Machine-learning estimates, not calculations

Cl on C's site next to Se on C's site in 4H-SiC (P63mc) was studied in ML-estimated HSE06, where its association energy for Cl_C^{+} + Se_C^{2+} → (Cl_C–Se_C)^{3+} (isolated defects minus complex) equals -0.47 eV.